Output of a DFT surrogate for real and hypothetical materials

Al(110)/1L-WSSe (Se side down) | ML-r²SCAN+rVV10 | unrelaxed W<sub>sep</sub> 0.48 J m⁻²
Na-Tc-Pb compound Na<sub>2</sub>TcPb (space group P4/nmm, No. 129) | ML-DFT (r2SCAN) | bulk elastic modulus 25.4 GPa
VS<sub>2</sub>/1L-WSe<sub>2</sub> | ML-r²SCAN+rVV10 with HSE06 band edges (remark: this method failed a lab check) | barrier height Φ<sub>Bn</sub> 1.75 eV
PtO<sub>2</sub> (platinic oxide) (space group P-3m1, No. 164), neutral oxygen vacancy defect (Vac<sub>O</sub>), O-rich | ML-DFT (r2SCAN) | energy of formation 2.39 eV
crystalline Ta<sub>3</sub>HfN<sub>4</sub>/a-HfO<sub>2</sub> interface | ML-DFT (r2SCAN) (remark: a learned potential made the glass; this method failed a lab check) | Φ<sub>m</sub>,eff 4.45 eV
amorphous Ni<sub>37</sub>P<sub>32</sub>Te<sub>31</sub> | ML-DFT (r2SCAN) (remark: a learned potential made the glass) | mass density (ρ) 5.56 g/cc
LaZn(100) (Pm-3m) on BiTaO<sub>4</sub>(010) (Pnna) | ML-r²SCAN+rVV10 with HSE06 band edges (remark: this method failed a lab check) | barrier height Φ<sub>Bn</sub> 0.60 eV
In<sub>3</sub>Sb<sub>4</sub>Sn<sub>2</sub> (space group P-1, No. 2) | ML-DFT (r2SCAN) | estimated E<sub>gap</sub> 0.00 eV